# Estimates from a network trained on simulations (not first-principles results)

monoclinic Tm<sub>3</sub>S<sub>4</sub> (C2/m, monoclinic) / ML-r2SCAN / mass density: 6.55 g/cm3
orthorhombic TlAgScS3 (Cmcm) / ML-r2SCAN / mass density: 5.60 g/cm3